Estimated by a model fitted to DFT

Within estimated r2SCAN+rVV10, the interface between Be(0001) and cubic perovskite-type SrVO<sub>3</sub>(110) (remark: this method has passed no lab check, and failed one on pairs that react) is found to have an interface separation energy of 1.78 J/m^2.
a film of trigonal Ta<sub>2</sub>N(10-10) on monoclinic TaON(100) was studied in estimated r2SCAN+rVV10 (remark: this method failed a lab check: work of separation), where its work of separation per unit area equals 3.06 J/m^2.